an ML model of the study of adsorption in HSE06+D4 (starting from r2SCAN's structures) gives the (100) face of GdFe3O6 (space group No. 62) a HSE06-D4 adsorption energy of OH of 0.74 eV.